Surrogate-model predictions

When the (Fe$_{Zr}$ + H$_{i}$) complex in monoclinic ZrO$_2$ is calculated with surrogate HSE06 hybrid DFT (remark: shallow levels aren't counted), the (-/3-) thermodynamic transition level above the valence band edge is 4.61 eV.

When C on B's site next to Sr on B's site in h-BN (P63/mmc) is calculated with ML-HSE06 hybrid DFT (remark: shallow levels aren't counted), the (0/-) thermodynamic transition level above the valence band edge is 4.54 eV.

When the (Ta$_{Si}$ + W$_{Zr}$) complex in tetragonal ZrSiO$_4$ (I4$_1$/amd, tetragonal) is calculated with ML-HSE06 hybrid DFT (remark: shallow levels aren't counted), the (-/2-) thermodynamic transition level above the valence band edge is 5.68 eV.

When Ca on La's site next to Ti on La's site in rhombohedral LaAlO3 (R-3c) is calculated with estimated HSE06 hybrid DFT (remark: shallow levels aren't counted), the (+/0) thermodynamic transition level above the valence band edge is 0.3 eV.

We ran ML-HSE06 hybrid DFT on the (Be$_{Hf}$ + V$_{Hf}$) complex in monoclinic HfO$_2$ (remark: shallow levels aren't counted) and found that its (0/-) thermodynamic transition level above the valence band edge is 1.6 eV.

We ran surrogate HSE06 hybrid DFT on the (Cl$_{O}$ + Zr$_{Ce}$) complex in ceria (CeO$_2$) (Fm$\bar{3}$m, cubic) (remark: shallow levels aren't counted) and found that its (3+/+) thermodynamic transition level above the valence band edge is 0.66 eV.

When Be on Al's site next to interstitial Cu in alpha-Al2O3 (R-3c) is calculated with ML-predicted HSE06 hybrid DFT (remark: shallow levels aren't counted), the (2+/+) thermodynamic transition level above the valence band edge is 1.18 eV.

When the (As$_{C}$ + Cl$_{C}$) complex in beta-SiC is calculated with ML-HSE06 hybrid DFT (remark: shallow levels aren't counted), the (4+/3+) thermodynamic transition level above the valence band edge is 0.92 eV.

We ran estimated HSE06 hybrid DFT on the (B$_{Si}$ + Sn$_{Si}$) complex in sinoite (Si$_2$N$_2$O) (remark: shallow levels aren't counted) and found that its (0/-) thermodynamic transition level above the valence band edge is 1.19 eV.

When the (Be$_{Ga}$ + Cu$_{i}$) complex in beta-Ga$_2$O$_3$ is calculated with ML-HSE06 hybrid DFT (remark: shallow levels aren't counted), the (+/0) thermodynamic transition level above the valence band edge is 2.54 eV.

We ran surrogate HSE06 hybrid DFT on C on Ge's site next to interstitial Fe in diamond-cubic Ge (Fd-3m) (remark: shallow levels aren't counted) and found that its (+/0) thermodynamic transition level above the valence band edge is 0.47 eV.

When the (Ta$_{La}$ + F$_{i}$) complex in hexagonal La$_2$O$_3$ (P$\bar{3}$m1, trigonal) is calculated with ML-predicted HSE06 hybrid DFT (remark: shallow levels aren't counted), the (+/0) thermodynamic transition level above the valence band edge is 4.45 eV.